Rough figures, taken from calculations and perturbed at random.

The approximate HSE binding energy Eb ((Mg_Hf-N_O)^{×} formed from Mg_Hf′′ + N_O^{••}, positive if bound) for the N_O-Mg_Hf complex in ordered Hf0.5Zr0.5O2 (No. 7, ordered alloy structure) (remark: the host may rearrange around Mg_Hf–N_O(0)) is 1.51 eV.
The approximate r²SCAN prediction for the binding energy Eb ((Ga_In-N_O)^{•} formed from Ga_In^{×} + N_O^{•}, positive if bound) of the N_O-Ga_In complex in bixbyite In2O3 is 0.62 eV.
The approximate r²SCAN data give the binding energy Eb ((Zn_Ga-Ga_i)^{×} formed from Zn_Ga′ + Ga_i^{•}, positive if bound) for the Ga_i-Zn_Ga complex in GaN (remark: Zn_Ga–Ga_i(0) has rearranged away from the named sites) as about 1.27 eV.
Note that the approximate r²SCAN binding energy Eb ((C_Ge-F_i)^{•} formed from C_Ge^{×} + F_i^{•}, positive if bound) for the F_i-C_Ge complex in Ge is about 0.05 eV.
For Mg on Hf's site next to W on Hf's site in HfZrO4 (Pc, an ordered alloy) (remark: some electrons of Mg_Hf–W_Hf(-6) may be the host's own; Mg_Hf–W_Hf(-6) may not be converged; some electrons of W_Hf(-4) may be the host's own), approximate HSE gives the binding energy Eb ((Mg_Hf-W_Hf)′′′′′′ formed from Mg_Hf′′ + W_Hf′′′′, positive if bound) as about -1.2 eV.
